Surrogate-model predictions

formula  functional  remark  W_sep [J/m^2]
ZrB2(10-11) (P6/mmm)/AgI(110) (F-43m)  ML-r2SCAN+rVV10  this method failed a lab check: work of separation  1.1
PdGe(101) (Pnma)/V3S(110) (I-42m)  ML-r2SCAN+rVV10  -  2.7
Zr2InN(0001) (P63/mmc)/SrZnF4(001) (I41/a)  ML-r2SCAN+rVV10  this method failed a lab check: work of separation  2.1
NbC(100) (Fm-3m)/InGaP2(001) (P-4m2) [zincblende (100)]  ML-r2SCAN+rVV10  this method failed a lab check: work of separation  0.9
Zr2Se(010) (Pnnm)/LaGa2(0001) (P6/mmm)  ML-r2SCAN+rVV10  -  2.5
Au(100) (Fm-3m)/Fe2B(001) (I4/mcm)  ML-r2SCAN+rVV10  -  3.3
BAs(111)B (F-43m)/Al4C3(0001) (R-3m)  ML-r2SCAN+rVV10  -  1.9
ThGe(100) (Fm-3m)/CoO(100) (Fm-3m)  ML-r2SCAN+rVV10  this method failed a lab check: work of separation  1.3
Rh(111) on ZrO2(100) (polar orthorhombic hafnia structure)  ML-r2SCAN+rVV10  this method failed a lab check: a work of adhesion's change between two substrates  1.6
KGa3(112) (I-4m2)/MoS2(0001) (P63/mmc)  ML-r2SCAN+rVV10  -  0.4
I4/mcm TiSb2(101) on Fm-3m PrH2(110)  ML-r2SCAN+rVV10  -  1.5
ZnCr2O4(100) (Fd-3m)/SiSe2(010) (Ibam)  ML-r2SCAN+rVV10  -  0.7